Estimated by a model fitted to DFT

hafnia (HfO2) in Pca21, N-K pair (N(O)–K(i)) by estimated DFT-HSE06 (remark: shallow levels aren't counted) → E(+6/+4) - E_VBM 0.94 eV